CaCrO(AsO4) [P-1]; ML-r²SCAN; spacing of the two lowest conduction bands in the spin channel of the CBM: 0.15 eV
Ca$_3$Co$_3$Si$_2$Ni$_4$As$_4$O$_{26}$ [I4/m]; ML-r²SCAN+U; spacing of the two lowest conduction bands in the spin channel of the CBM: 0.04 eV